Estimates, from a fitted model

# ML-estimated shear modulus [GPa]; ML-estimated Debye temperature Θ_D [K]
Mo5GeP2 (I4/mcm): 111 435
Mn0.8Cr2.2Ga1.1N1.8: 98 525
Ag2SeGeO6: 18.7 251
ReTe2MoO9: 25.7 266
Lu0.2Dy0.8: 24.9 176
MoC: 238 756
Cu0.92Pb0.08: 43.8 290
LaAlCo4: 41.7 312
Gd4Co6Ni9: 51 305
Al0.1AsO1.9: 18.5 289
As0.2P0.8: 23.4 290
CsGe10: 30.0 260
La4CoSe6O: 29.9 234
MnP2 (P63/mmc): 125 700
Al5V2: 95 673
CaH4SeO6: 16.9 357